{"compound": "Na2SnSi3O9", "space_group": "P6_3/m, no. 176", "method": "ML-r2SCAN", "effective mass of electrons along the crystallographic c axis [m_e]": 0.47}
{"compound": "Sr2Ge5N8", "space_group": "Pmn21", "method": "ML-r2SCAN", "α_h": 4.5}